Rough figures, taken from calculations and perturbed at random

compound, symmetry, system, theory, remark, result
zinc-blende GaAs, F-43m, nearest-neighbor pair of Zn on the Ga site and As on the Ga site, approximate HSE06, -, binding energy at E_F = the valence band's top 0.91 eV
4H-SiC, -, Mg on Si's site next to Sc on Si's site, approximate HSE06, -, energy gain upon Mg_Si(0) + Sc_Si(-1) → Mg_Si–Sc_Si(-1) -0.06 eV
In2O3, Ia-3, "migration of interstitial Ge, bixbyite, charge +4", approximate HSE06, "r2SCAN's barrier changed by -0.67 eV from the smaller supercell to the larger, so it may not be converged in the cell's size", rate-limiting migration barrier (in all three dimensions) 0.69 eV
monoclinic HfO2, P21/c, Sr on the Hf sublattice in the first coordination shell of the Ta_Hf substitutional defect, approximate HSE06, -, 0/-1 transition level relative to the CBM (downward) 4.99 eV
β-Ga2O3, -, C atom occupying an O site paired with a Ca_Ga substitution, approximate HSE06, -, ε(0/-2) referenced to the valence band edge 3.88 eV
c-Si, -, Bi in place of one Si atom paired with C replacing a Si atom, approximate HSE06, -, transition level above valence band (0/-1) 1.08 eV
HfZrO4, Pc, "W replacing a Hf atom beside a Si atom occupying a Hf site, an ordered alloy", approximate HSE06, -, binding energy for Si_Hf(0) + W_Hf(-1) → Si_Hf–W_Hf(-1) 0.54 eV
α-quartz SiO2, -, Zr_Si-V_Si pair, approximate HSE06, a lower state of Zr_Si–v_Si(+1) may be missing; Zr_Si–v_Si can rearrange into a lower defect, +1/0 thermodynamic level (from VBM) 1.33 eV
corundum (Al2O3), -, complex of substitutional F on the O site and the C_Al substitutional defect at nearest-neighbour separation, approximate HSE06, C_Al–F_O can rearrange into a lower defect, fixed-charge binding energy for C_Al(+2) + F_O(+1) → C_Al–F_O(+3) -0.2 eV
wurtzite AlN, -, complex of C on the N site and Hf at an Al site, approximate HSE06, -, binding energy for all-neutral constituents 4.04 eV
wurtzite GaN, P63mc, As on N's site next to interstitial F, approximate HSE06, the host may rearrange around As_N–F_i(+1); As_N–F_i can rearrange into a lower defect, location of ε(+1/-1) above the valence band edge 1.38 eV
rock-salt MgO, -, Mg-site Be with an adjacent Mg vacancy with charge -2, approximate r2SCAN, -, kinetic barrier to long-range diffusion (in all three dimensions) 2.12 eV